Estimates for ideal, clean interfaces

At the estimated r2SCAN+rVV10 level, a tetragonal TaO<sub>2</sub>(100)/hexagonal Pt<sub>2</sub>B(10-10) junction shows an ideal work of separation of 1.78 J m-2.
At the estimated r2SCAN+rVV10 level, a cubic RuTe<sub>2</sub>(111)/cubic AlSb(111)A junction shows an ideal work of separation of 1.64 J m-2.
According to estimated r2SCAN+rVV10, a cubic TmTl(110)/monoclinic HfZrO<sub>4</sub>(10-2) [ferroelectric hafnia (210)] junction (remark: this method failed a lab check: work of separation) has an ideal work of separation of 1.86 J m-2.
At the estimated r2SCAN+rVV10 level, a rhombohedral MoB<sub>2</sub>(10-14)/orthorhombic BiTi<sub>8</sub>O<sub>7</sub>(010) junction shows an ideal work of separation of 2.77 J m-2.
According to estimated r2SCAN+rVV10, a cubic Ti<sub>2</sub>C(111)/trigonal IrGe<sub>4</sub>(0001) junction has an ideal work of separation of 4.39 J m-2.
According to estimated r2SCAN+rVV10, Cmcm SrSn(010) on F-43m BN(110) (remark: this method failed a lab check: work of separation) has an ideal work of separation of 0.88 J m-2.
According to estimated r2SCAN+rVV10, Fm-3m NbN(100) on P4/nmm ZrSiS(001) has an ideal work of separation of 1.26 J m-2.
According to estimated r2SCAN+rVV10, Pmmn Cu3Al(001) on Pm-3n Mo3Si(110) has an ideal work of separation of 4.1 J m-2.
According to estimated r2SCAN+rVV10, P63/mmc Lu(10-10) on Fm-3m NaF(100) (remark: this method failed a lab check: work of separation) has an ideal work of separation of 0.78 J m-2.
According to estimated r2SCAN+rVV10, a hexagonal Ta<sub>3</sub>AlC<sub>2</sub>(0001)/rhombohedral Ba<sub>3</sub>P<sub>2</sub>O<sub>8</sub>(0001) junction (remark: this method failed a lab check: work of separation) has an ideal work of separation of 0.37 J m-2.
According to estimated r2SCAN+rVV10, Cmcm Hf3AlN(021) on Cmcm VB(010) has an ideal work of separation of 4.87 J m-2.
According to estimated r2SCAN+rVV10, a cubic YSe(100)/tetragonal Pt<sub>2</sub>Si(100) junction has an ideal work of separation of 2.42 J m-2.
At the estimated r2SCAN+rVV10 level, a cubic Fe<sub>3</sub>Al(100)/orthorhombic VB(010) junction shows an ideal work of separation of 5.66 J m-2.
According to estimated r2SCAN+rVV10, a cubic Co(100)/monoclinic NbTe<sub>2</sub>(10-1) junction has an ideal work of separation of 1.51 J m-2.
According to estimated r2SCAN+rVV10, a rhombohedral RbHoS<sub>2</sub>(0001)/tetragonal SrWO<sub>4</sub>(112) junction has an ideal work of separation of 0.33 J m-2.
At the estimated r2SCAN+rVV10 level, a hexagonal Ru(10-10)/tetragonal NbP(101) junction shows an ideal work of separation of 4.49 J m-2.
According to estimated r2SCAN+rVV10, a cubic Nb<sub>3</sub>Sn(110)/orthorhombic CaBr<sub>2</sub>(110) junction (remark: this method failed a lab check: work of separation) has an ideal work of separation of 0.82 J m-2.
According to estimated r2SCAN+rVV10, a rhombohedral KDyS<sub>2</sub>(10-14)/cubic ZrO<sub>2</sub>(110) junction has an ideal work of separation of 0.88 J m-2.
At the estimated r2SCAN+rVV10 level, a cubic Ag<sub>3</sub>PO<sub>4</sub>(100)/cubic ZnGa<sub>2</sub>O<sub>4</sub>(100) junction shows an ideal work of separation of 1.57 J m-2.
At the estimated r2SCAN+rVV10 level, a cubic CaS(100)/cubic Cu<sub>3</sub>NbSe<sub>4</sub>(100) junction shows an ideal work of separation of 0.84 J m-2.
At the estimated r2SCAN+rVV10 level, a tetragonal Cu<sub>2</sub>HgSiTe<sub>4</sub>(110)/tetragonal RbN<sub>3</sub>(112) junction shows an ideal work of separation of 0.46 J m-2.
According to estimated r2SCAN+rVV10, Pm-3m TiRe(110) on Fm-3m CaS(100) (remark: this method failed a lab check: work of separation) has an ideal work of separation of 1.43 J m-2.
At the estimated r2SCAN+rVV10 level, Al(001) in contact with InTaO<sub>4</sub>(−111) (remark: this method failed a lab check: a work of adhesion's change between two substrates) shows an ideal work of separation of 1.53 J m-2.
At the estimated r2SCAN+rVV10 level, P63/mmc Al5C3N(0001) on R-3m Sb2Te3(0001) shows an ideal work of separation of 0.37 J m-2.